Estimates for ideal, clean interfaces

At the ML-r²SCAN+rVV10 level, Fd-3m ZrW2(100) on Cmc21 Cs2S3(010) (remark: this method failed a lab check: work of separation) shows a work of separation of 2.57 J/m2. At the ML-r²SCAN+rVV10 level, tetragonal titanium aluminide (001) covered by monoclinic Nb6C5(021) shows a work of separation of 4.69 J/m2. According to ML-r²SCAN+rVV10, trigonal GST(0001) covered by hexagonal molybdenum diselenide (0001) has a work of separation of 0.28 J/m2. At the ML-r²SCAN+rVV10 level, cubic cobalt monosilicide (110) covered by tetragonal Ir3Si(001) shows a work of separation of 4.34 J/m2. According to ML-r²SCAN+rVV10, tetragonal tantalum arsenide (101) covered by cubic niobium carbide (100) has a work of separation of 1.77 J/m2. At the ML-r²SCAN+rVV10 level, tetragonal dysprosium oxytelluride (102) covered by β′-NbRu(111) (remark: this method failed a lab check: work of separation) shows a work of separation of 2.15 J/m2. According to ML-r²SCAN+rVV10, orthorhombic calcium bromide (110) covered by orthorhombic nickel germanide (101) (remark: this method failed a lab check: work of separation) has a work of separation of 0.42 J/m2. At the ML-r²SCAN+rVV10 level, P-3m1 HfS2(0001) on R-3m RbSmSe2(10-14) shows a work of separation of 0.35 J/m2. At the ML-r²SCAN+rVV10 level, Fd-3m YIr2(110) on R-3m Ti5Al2C3(0001) shows a work of separation of 4.8 J/m2. At the ML-r²SCAN+rVV10 level, cubic YZn(100) covered by tetragonal indium bismuthide (001) shows a work of separation of 1.85 J/m2. At the ML-r²SCAN+rVV10 level, Pm-3m Cu3Au(111) on F-43m BN(111)B (remark: this method failed a lab check: work of separation) shows a work of separation of 1.84 J/m2. According to ML-r²SCAN+rVV10, cubic LaNi2(111) covered by CsCl-type NdZn(110) has a work of separation of 2.1 J/m2.